Values estimated by a neural network for possibly hypothetical materials (not calculations).

CaAg6SnGe2Te7 (P21/c, no. 14) by ML-r²SCAN+rVV10 -> static permittivity 39
Gd2S2O7 (I41/a) by ML-r²SCAN+U, with HSE06's ε∞ -> static permittivity 14